Formula & Space group & System & Theory & Remark & Result \\
\hline
IrPd3Au & C2/m & - & ML-DFT-r2SCAN & - & energy of formation 0.05 eV per atom \\
Rb3IO5 & Cmcm & - & ML-DFT-r2SCAN & - & static permittivity 7.8 \\
Nb9O21(NO4) & I-4 & (121) surface, from the bulk band edges & ML-DFT-HSE06 & - & ionization potential 8.91 eV \\
La0.5Y0.5ScO3/Ba0.5Pb0.5SnO3 on BiLuO3(001) & - & - & an ML model of a dielectric-dependent hybrid+SOC & this method failed a lab check & electron barrier from the first layer into the second -3.16 eV \\